| compound | space group | functional | TD [K] |
|---|---|---|---|
| hexagonal Ni3As | P6322 | ML-r²SCAN | 370 |